## Ca3Al2P4 [C2/c], P vacancy
ML-DD-RSH-CAM results
remark: further charges may be stable
(-1/0) charge transition level above the VBM: 1.77 eV

## Zn0.4375Cd0.5625Se/Al0.875Ga0.125As0.0625Sb0.9375 on InP(001)
ML-HSE06 + SOC results
remark: this method failed a lab check
VBO (Zn₀.₄₃₇₅Cd₀.₅₆₂₅Se relative to Al₀.₈₇₅Ga₀.₁₂₅As₀.₀₆₂₅Sb₀.₉₃₇₅): -1.41 eV